Estimates, from a fitted model

Columns: ML-estimated Poisson's ratio; ML-estimated thermal conductivity [W/(m K)]
LiYBPt3: 0.31 21
Ca6HfS8: 0.23 2.6
Mn0.5984Fe2.3936O4: 0.34 6.7
Tb0.4Y0.6: 0.26 9
Ti0.95Mn0.05B1.97: 0.11 78
Zn0.01Hg0.99Se: 0.36 1.3
Ni4Sb9.19Ge2.81: 0.29 18
Nd2YbTaO7: 0.27 1.8
Sr3CaSi2: 0.24 1.3
Br0.06CaI1.94O8: 0.26 2.2
TiNbON: 0.27 13